A fitted model's guesses for known or invented materials:

ML-r2SCAN shifted to the HSE06 gap predicts that Ba2HBr2F (P4/nmm) has a real part of the complex refractive index at 589 nm of 1.9.
ML-r2SCAN+rVV10 shifted to the HSE06 gap gives ordered CdTe0.25S0.75 (P3m1) a real part of the complex refractive index at 589 nm of 2.5.
ML-r2SCAN+rVV10 shifted to the HSE06 gap gives Bi2Ge2Se5 (P-3m1) a real part of the complex refractive index at 589 nm of 6.2.
ML-r2SCAN+rVV10 shifted to the HSE06 gap predicts that C2H2Rb2N10 (P212121) has a real part of the complex refractive index at 589 nm of 1.7.
ML-r2SCAN shifted to the HSE06 gap predicts that Sb2(TeO3)3 (P21/c) has a real part of the complex refractive index at 589 nm of 2.2.
ML-r2SCAN shifted to the HSE06 gap gives CaCu2SnS4 (I222) a real part of the complex refractive index at 589 nm of 2.7.
ML-r2SCAN+U shifted to the HSE06 gap gives ZrV3O9 (Cc) a real part of the complex refractive index at 589 nm of 2.2.
ML-r2SCAN+U shifted to the HSE06 gap predicts that FeVO4-II has a real part of the complex refractive index at 589 nm of 2.3.
ML-r2SCAN shifted to the HSE06 gap gives Li2Mg3Ge2 (R3m) a real part of the complex refractive index at 589 nm of 4.9.
ML-r2SCAN+rVV10 shifted to the HSE06 gap predicts that Cs2ScYbSb2 (P1) has a real part of the complex refractive index at 589 nm of 2.7.
ML-r2SCAN+U shifted to the HSE06 gap predicts that SrFe2(TeO3)4 (P2/m) has a real part of the complex refractive index at 589 nm of 2.1.
ML-r2SCAN+rVV10 shifted to the HSE06 gap gives C15H10ClFO2S (P-1) a real part of the complex refractive index at 589 nm of 1.9.
ML-r2SCAN+U+rVV10 shifted to the HSE06 gap gives Ru4H14Nb2O10Te2V2 (P-1) a real part of the complex refractive index at 589 nm of 2.7.
ML-r2SCAN+U shifted to the HSE06 gap gives FeScF6 (R-3) a real part of the complex refractive index at 589 nm of 1.5.
ML-r2SCAN+U shifted to the HSE06 gap predicts that KTlNiCl6 (P-31c) has a real part of the complex refractive index at 589 nm of 1.9.
ML-r2SCAN shifted to the HSE06 gap predicts that Sr2ZnO3 (C2/c) has a real part of the complex refractive index at 589 nm of 1.9.
ML-r2SCAN shifted to the HSE06 gap predicts that Ho3GaO6 (Cmc2_1) has a real part of the complex refractive index at 589 nm of 1.9.
ML-r2SCAN+rVV10 shifted to the HSE06 gap gives Ca3Tl2Br6Cl2 (P2_1/c) a real part of the complex refractive index at 589 nm of 1.9.
ML-r2SCAN shifted to the HSE06 gap gives LiAlF4 (P21/c) a real part of the complex refractive index at 589 nm of 1.4.
ML-r2SCAN+rVV10 shifted to the HSE06 gap gives CdLa2Se4 (Imma) a real part of the complex refractive index at 589 nm of 2.8.
ML-r2SCAN shifted to the HSE06 gap predicts that Ba3Ti2ZrO9 (P-3m1) has a real part of the complex refractive index at 589 nm of 2.3.
ML-r2SCAN+U shifted to the HSE06 gap gives TlCu2VO5 (P4mm) a real part of the complex refractive index at 589 nm of 2.3.
ML-r2SCAN shifted to the HSE06 gap predicts that Ba3SrRu2S9 (C2/c) has a real part of the complex refractive index at 589 nm of 3.3.
ML-r2SCAN shifted to the HSE06 gap gives Ca6ThO8 (I41md) a real part of the complex refractive index at 589 nm of 1.9.